Approximate values from a learned model for real and hypothetical materials (not calculations)

Ti₆NiRh (space group P6̄2m, #189) by ML-DFT-r2SCAN → plasma frequency ωp 2.62 eV